Machine-learning estimates, not calculations

Within surrogate r²SCAN+rVV10, a CoSi₂(111) (Fm3̄m)/Hf(101̄0) (P6₃/mmc) junction is found to have a work of separation of 4 J/m².